ML-DFT-r2SCAN predicts that orthorhombic La3AgIn2Se8 (lanthanum silver indium selenide) in Pmc21, No. 26 (at 300 kelvin) has an isochoric heat capacity of 1.5 MJ/(m³ K).

ML-DFT-r2SCAN gives Ni5Zn3In2 in C2/m a permittivity at 633 nm (ε2) of 12.